ML estimates (not calculations)

ML-r2SCAN+rVV10 gives a (011) slab of BrIPdTe (P-1) an ionization potential of 6.08 eV. ML-r2SCAN predicts that the (-112) surface of Sc2Hf2O7 (P-1) has an ionization potential of 6.77 eV. ML-r2SCAN+rVV10 gives a (10-14) slab of Cs2MnO6P2 (R-3m) an ionization potential of 3.80 eV. ML-r2SCAN+U+rVV10 gives the (-111) surface of Na2Al5O10 (P-1) an ionization potential of 5.66 eV. ML-r2SCAN predicts that the (11-20) surface of CaHfO3 (R3c) has an ionization potential of 6.26 eV. ML-r2SCAN+rVV10 predicts that the (101) surface of KTlSe (Pnma) has an ionization potential of 3.47 eV. ML-r2SCAN+rVV10 predicts that a (0001) slab of Li2HfCl6 (lithium hexachlorohafnate) (R-3) has an ionization potential of 8.27 eV. ML-r2SCAN gives a (102) slab of CaSiSr (P4/nmm) an ionization potential of 2.55 eV. ML-r2SCAN+rVV10 predicts that a (10-11) slab of CoS3Sb (R-3) has an ionization potential of 5.26 eV. ML-r2SCAN gives the (110) surface of Hf3ZnIn6Co2N12 (Pmn21) an ionization potential of 4.47 eV. ML-r2SCAN+rVV10 gives a (0001) slab of Dy2GeI2 (P-3m1) (remark: 4f levels left out) an ionization potential of 4.65 eV. ML-r2SCAN gives a (010) slab of Ag2S2SnTe (Imm2) an ionization potential of 5.39 eV. ML-r2SCAN predicts that the (111) surface of Rb2PdWS4 (Fddd) has an ionization potential of 3.74 eV. ML-r2SCAN predicts that a (0001) slab of S2TlY (R-3m) has an ionization potential of 4.57 eV. ML-r2SCAN+rVV10 predicts that a (114) slab of MnSn3Te4 (P-4m2) has an ionization potential of 4.56 eV. ML-r2SCAN gives a (001) slab of C15H17Cl2NO2 (P-1) an ionization potential of 5.27 eV.